{"formula": "Fe₄P₄Se₃S₉O₄", "sg": "P1", "xc": "ML-r2SCAN meta-GGA", "average electron effective mass [mₑ]": 11.8}
{"formula": "Cs3La3PuO8", "sg": "R-3m", "xc": "ML-r2SCAN meta-GGA", "average electron effective mass [mₑ]": 5.9}
{"formula": "Rb₁₇Fe₅O₁₆", "sg": "P4̄2c", "xc": "ML-r²SCAN+U", "average electron effective mass [mₑ]": 0.55}
{"formula": "C7H4N3OZn", "sg": "P-1", "xc": "ML-r²SCAN+rVV10", "average electron effective mass [mₑ]": 6.5}